ML-r2SCAN predicts that the Ni3Sn4/silicon(001) contact, with segregated Zn has an interfacial energy of 0.76 J/m2.